Neural-network predictions for materials that may not exist (not simulated directly)

* SrSb2O6 in No. 14, T/K = 300: ML-r²SCAN median mean free path of heat carriers 47 nm
* ZnCdS2 in No. 160, T/K = 300: ML-r²SCAN+rVV10 median mean free path of heat carriers 113 nm
* LaYN2 in No. 62, T/K = 300: ML-r²SCAN median mean free path of heat carriers 27.1 nm
* BaAg2PbS3 in No. 14, T/K = 300: ML-r²SCAN+rVV10 median mean free path of heat carriers 9.5 nm
* Bi2Al4S9 in P21/m, at 300 K: ML-r²SCAN+rVV10 median mean free path of heat carriers 20.4 nm
* Ag2MgZn3Ga2S8 in No. 1, T/K = 300: ML-r²SCAN median mean free path of heat carriers 136 nm
* Sr2CrVO6 in No. 225, T/K = 300: ML-r²SCAN+U median mean free path of heat carriers 12.0 nm
* K3NaMnCl6 in R-3c, at 300 K: ML-r²SCAN+U+rVV10 median mean free path of heat carriers 9.8 nm
* ZrSnNb2(PO4)6 in No. 146, T/K = 300: ML-r²SCAN median mean free path of heat carriers 3.00 nm
* Ce3ZnAlS7 in No. 173, T/K = 300: ML-r²SCAN median mean free path of heat carriers 36.3 nm
* AgNbO3 in No. 33, T/K = 300: ML-r²SCAN median mean free path of heat carriers 1.83 nm
* Be4Zn2BrN3Cl2 in No. 62, T/K = 300: ML-r²SCAN median mean free path of heat carriers 6.1 nm
* Na8Zn3Ge3Bi4O19 in Pc, at 300 K: ML-r²SCAN median mean free path of heat carriers 22.0 nm
* BaFe2(S2O7)F2 in No. 59, T/K = 300: ML-r²SCAN+U median mean free path of heat carriers 7.1 nm
* MgNd2ZnS5 in I4/mcm, at 300 K: ML-r²SCAN median mean free path of heat carriers 25.1 nm
* SrMg2CuF8 in No. 2, T/K = 300: ML-r²SCAN median mean free path of heat carriers 6.7 nm
* ZnHfN2 in No. 166, T/K = 300: ML-r²SCAN median mean free path of heat carriers 15.1 nm
* Na3Hf7Sc3TiO22 in No. 14, T/K = 300: ML-r²SCAN median mean free path of heat carriers 25.8 nm
* Sr2Bi2Te3O2 in No. 14, T/K = 300: ML-r²SCAN median mean free path of heat carriers 11.5 nm
* CuIrCl3F3 in P63cm, at 300 K: ML-r²SCAN median mean free path of heat carriers 26.1 nm
* Zn2SnSiP4 in I-4, at 300 K: ML-r²SCAN median mean free path of heat carriers 496 nm
* La2TeF4 in No. 25, T/K = 300: ML-r²SCAN median mean free path of heat carriers 14.8 nm
* LiCaMgSiN3 in No. 12, T/K = 300: ML-r²SCAN median mean free path of heat carriers 15.4 nm
* LiSr2PH2 in No. 62, T/K = 300: ML-r²SCAN median mean free path of heat carriers 31.6 nm